Surrogate-model predictions

Compound & Theory & Remark & Result \\
\hline
Pm-3m Ni3Si(110) on C2/m Al2O3(100) & ML-estimated r²SCAN+rVV10 & this method failed a lab check: work of separation & ideal work of separation (W_sep) 1.05 J m⁻² \\
ZrW2(100) (Fd-3m) deposited on Ni3Sn4(100) (C2/m) & ML-estimated r²SCAN+rVV10 & - & ideal work of separation (W_sep) 4.37 J m⁻² \\
film of Li(110) on NbSi2(11−21) (C40 structure) & ML-estimated r²SCAN+rVV10 & this method has passed no lab check, and failed one on pairs that react & separation work 2.16 J m⁻² \\
Mo5Si3(100) (I4/mcm) deposited on TiGa3(101) (I4/mmm) & ML-estimated r²SCAN+rVV10 & - & ideal work of separation (W_sep) 3.66 J m⁻² \\
P63/mmc Ti3Al(10-10) on Fm-3m Co(111) & ML-estimated r²SCAN+rVV10 & - & ideal work of separation (W_sep) 4.51 J m⁻² \\
Fm-3m HfN(100) on Fm-3m Cu(111) & ML-estimated r²SCAN+rVV10 & - & ideal work of separation (W_sep) 2.62 J m⁻² \\
ZrO2(100) (Pca2_1) deposited on BaBr2(100) (Pnma) & ML-estimated r²SCAN+rVV10 & - & ideal work of separation (W_sep) 0.55 J m⁻² \\
MgGeP2(001) (I-42d) deposited on Li3TaO4(001) (C2/c) & ML-estimated r²SCAN+rVV10 & - & ideal work of separation (W_sep) 0.78 J m⁻² \\
LiPb(10-11) (R-3m) deposited on NiSb(0001) (P6_3/mmc) & ML-estimated r²SCAN+rVV10 & - & ideal work of separation (W_sep) 2.27 J m⁻² \\
Fm-3m Cu(100) on Pna21 MgGeN2(120) & ML-estimated r²SCAN+rVV10 & this method failed a lab check: work of separation & ideal work of separation (W_sep) 2.18 J m⁻² \\
FePd(001) (P4/mmm) deposited on Nb(100) (Im-3m) & ML-estimated r²SCAN+rVV10 & - & ideal work of separation (W_sep) 4.68 J m⁻² \\
film of Zr(0001) on Al2SiO5(001) (andalusite structure) & ML-estimated r²SCAN+rVV10 & this method failed a lab check: a work of adhesion's change between two substrates & separation work 2.02 J m⁻² \\
AgLaOS(001) (P4/nmm) deposited on LiF(100) (Fm-3m) & ML-estimated r²SCAN+rVV10 & - & ideal work of separation (W_sep) 0.46 J m⁻² \\
Y5Ge3(0001) (P6_3/mcm) deposited on MoS2(0001) (P6_3/mmc) & ML-estimated r²SCAN+rVV10 & this method failed a lab check: work of separation & ideal work of separation (W_sep) 1.4 J m⁻² \\
film of Pt(111) on BaF2(110) (fluorite structure) & ML-estimated r²SCAN+rVV10 & this method failed a lab check: a work of adhesion's change between two substrates & separation work 0.49 J m⁻² \\
TbAs(100) (Fm-3m) deposited on Dy(10-10) (P6_3/mmc) & ML-estimated r²SCAN+rVV10 & - & ideal work of separation (W_sep) 1.74 J m⁻² \\